{"compound": "Mg2SnTe2I2", "space_group": "R-3m, No. 166", "method": "ML-r2SCAN+rVV10", "electron band mass [m0]": 0.36}
{"compound": "NaSr2TcH6", "space_group": "R3", "method": "ML-DFT (r2SCAN)", "electron band mass [m0]": 1.34}
{"compound": "Ni2UO5", "space_group": "C2/c", "method": "ML-DFT (r2SCAN)", "electron band mass [m0]": 21.2}
{"compound": "RbCaInBr6", "space_group": "P312, No. 149", "method": "ML-r2SCAN+rVV10", "electron band mass [m0]": 0.84}
{"compound": "Cs2CeMg2S4", "space_group": "C2/c, No. 15", "method": "ML-DFT (r2SCAN)", "electron band mass [m0]": 1.69}
{"compound": "Li2TaAsC4O9", "space_group": "P-1", "method": "ML-DFT (r2SCAN)", "electron band mass [m0]": 4.7}
{"compound": "Te15H22O2", "space_group": "Pc, No. 7", "method": "ML-r2SCAN+rVV10", "electron band mass [m0]": 0.79}
{"compound": "ZnPb2BrClO2", "space_group": "P-3, No. 147", "method": "ML-r2SCAN+rVV10", "electron band mass [m0]": 0.57}
{"compound": "RbBe2AlF8", "space_group": "R-3m", "method": "ML-DFT (r2SCAN)", "electron band mass [m0]": 0.60}
{"compound": "H37W4AuC26O3", "space_group": "P-1, No. 2", "method": "ML-r2SCAN+rVV10", "electron band mass [m0]": 8.4}
{"compound": "SrCaMnWO6", "space_group": "F-43m", "method": "ML-r2SCAN+U", "electron band mass [m0]": 1.90}
{"compound": "SbPOF8", "space_group": "Pmn2_1, No. 31", "method": "ML-r2SCAN+rVV10", "electron band mass [m0]": 1.04}